Compound, Functional, Remark, Conduction band offset (second layer relative to the first layer) [eV]
Zn0.125Cd0.1875Mg0.6875Te/InSb on CdTe(001), ML-HSE06 + spin-orbit coupling, this method failed a lab check, -1.07
Si0.875Sn0.125/Si0.6875Ge0.3125 heterojunction on a (001) Ge substrate, ML-HSE06 + spin-orbit coupling, this method failed a lab check, -0.02
Si0.5625Ge0.3125Sn0.125/In0.0625Al0.8125Ga0.125As heterojunction on a (001) Ge substrate, ML-HSE06 + spin-orbit coupling, this method failed a lab check, 0.25
In0.875Ga0.125As/Al0.5Ga0.5As0.3125Sb0.6875 heterojunction on a (001) In0.9375Al0.0625As substrate, ML-HSE06 + spin-orbit coupling, this method failed a lab check, 1.12